the InAs/Hg0.6875Mg0.3125S0.6875Se0.3125 heterojunction, pseudomorphic on InP(001) was studied in ML-HSE06 + SOC (remark: this method failed a lab check), where its hole barrier from the first layer into the second equals 0.92 eV.
Within ML-HSE06 + SOC, the In0.125Al0.3125Ga0.5625As/Al0.3125Ga0.6875P0.6875Sb0.3125 heterojunction, pseudomorphic on GaAs(001) (remark: this method failed a lab check) is found to have a hole barrier from the first layer into the second of -0.17 eV.
Within ML-HSE06 + SOC, the GaP/AlGaAs (Al content 56.25%) heterojunction, pseudomorphic on GaAs(110) (remark: this method failed a lab check) is found to have a hole barrier from the first layer into the second of -0.01 eV.
the GaAsP (P content 75%)/Ge heterojunction, pseudomorphic on GaAs0.1875P0.8125(110) was studied in ML-HSE06 + SOC (remark: this method failed a lab check), where its hole barrier from the first layer into the second equals -1.13 eV.
the In0.1875Ga0.8125As0.5Sb0.5/InGaAs (In content 87.5%) heterojunction, pseudomorphic on GaSb(001) was studied in ML-HSE06 + SOC (remark: this method failed a lab check), where its hole barrier from the first layer into the second equals 0.38 eV.
Within ML-HSE06 + SOC, the MgSSe (Se content 68.75%)/AlAs heterojunction, pseudomorphic on InAs(001) (remark: this method failed a lab check) is found to have a hole barrier from the first layer into the second of -1.62 eV.
the AlAsSb (Sb content 93.75%)/Al0.375Ga0.625As0.0625Sb0.9375 heterojunction, pseudomorphic on GaSb(110) was studied in ML-HSE06 + SOC (remark: this method failed a lab check), where its hole barrier from the first layer into the second equals -0.28 eV.
Within ML-HSE06 + SOC, the In0.375Al0.625As0.375P0.625/InGaP (In content 50%) heterojunction, pseudomorphic on In0.6875Al0.3125P(001) (remark: this method failed a lab check) is found to have a hole barrier from the first layer into the second of -0.15 eV.
the In0.6875Al0.3125As0.75Sb0.25/In0.3125Ga0.6875As0.25Sb0.75 heterojunction, pseudomorphic on GaSb(001) was studied in ML-HSE06 + SOC (remark: this method failed a lab check), where its hole barrier from the first layer into the second equals -0.42 eV.
the AlGaN (Al content 56.25%)/InAlN (In content 18.75%) heterojunction, pseudomorphic on Mg0.1875Zn0.8125O(0001) was studied in ML-HSE06 + SOC (remark: this method failed a lab check), where its hole barrier from the first layer into the second equals 0.04 eV.
Within ML-HSE06 + SOC, the In0.25Ga0.75As0.1875Sb0.8125/CdMgS (Cd content 56.25%) heterojunction, pseudomorphic on Cd0.5625Mg0.4375S(001) (remark: this method failed a lab check) is found to have a hole barrier from the first layer into the second of 2.54 eV.
Within ML-HSE06 + SOC, the In0.3125Al0.6875As0.6875P0.1875Sb0.125/In0.1875Al0.8125As0.875Sb0.125 heterojunction, pseudomorphic on In0.232Ga0.768As(001) (remark: this method failed a lab check) is found to have a hole barrier from the first layer into the second of 0.05 eV.
the InP/SiGe (Ge content 6.25%) heterojunction, pseudomorphic on Si(110) was studied in ML-HSE06 + SOC (remark: this method failed a lab check), where its hole barrier from the first layer into the second equals 0.25 eV.
the AlAsP (P content 81.25%)/Hg0.3125Zn0.6875S0.5Se0.5 heterojunction, pseudomorphic on GaP(001) was studied in ML-HSE06 + SOC (remark: this method failed a lab check), where its hole barrier from the first layer into the second equals -0.11 eV.
the AlSbP (P content 75%)/AlGaP (Al content 31.25%) heterojunction, pseudomorphic on In0.25Al0.75As(001) was studied in ML-HSE06 + SOC (remark: this method failed a lab check), where its hole barrier from the first layer into the second equals -0.02 eV.
Within ML-HSE06 + SOC, the GaAsSb (Sb content 50%)/In0.3125Ga0.6875As0.5P0.5 heterojunction, pseudomorphic on In0.125Ga0.875As(001) (remark: this method failed a lab check) is found to have a hole barrier from the first layer into the second of 0.76 eV.
Within ML-HSE06 + SOC, the InGaSb (In content 31.25%)/In0.25Al0.5Ga0.25Sb heterojunction, pseudomorphic on GaSb(001) (remark: this method failed a lab check) is found to have a hole barrier from the first layer into the second of 0.24 eV.
Hg0.0625Cd0.375Mg0.5625S/Cd0.4375Mg0.5625S0.875Te0.125 on GaAs(001) was studied in ML-HSE06 + SOC (remark: this method failed a lab check), where its hole barrier from the first layer into the second equals -0.66 eV.
Within ML-HSE06 + SOC, the ZnCdSe (Zn content 81.25%)/AlAsP (P content 87.5%) heterojunction, pseudomorphic on InP(001) (remark: this method failed a lab check) is found to have a hole barrier from the first layer into the second of -0.25 eV.
Within ML-HSE06 + SOC, the In0.3125Ga0.6875As0.75P0.25/In0.375Ga0.625As0.0625P0.9375 heterojunction, pseudomorphic on GaAs(001) (remark: this method failed a lab check) is found to have a hole barrier from the first layer into the second of 0.40 eV.
the In0.6875Ga0.3125As0.6875Sb0.3125/In0.1875Al0.8125As0.375Sb0.625 heterojunction, pseudomorphic on GaSb(110) was studied in ML-HSE06 + SOC (remark: this method failed a lab check), where its hole barrier from the first layer into the second equals 0.16 eV.
Within ML-HSE06 + SOC, the In0.5625Ga0.4375As0.0625P0.9375/InP heterojunction, pseudomorphic on InP(001) (remark: this method failed a lab check) is found to have a hole barrier from the first layer into the second of 0.19 eV.
Within ML-HSE06 + SOC, the AlAs0.0625P0.375Sb0.5625/Al0.625Ga0.375As0.75Sb0.25 heterojunction, pseudomorphic on InP(001) (remark: this method failed a lab check) is found to have a hole barrier from the first layer into the second of -0.08 eV.
Within ML-HSE06 + SOC, the InAs/In0.6875Al0.0625Ga0.25As heterojunction, pseudomorphic on ZnTe(110) (remark: this method failed a lab check) is found to have a hole barrier from the first layer into the second of -0.01 eV.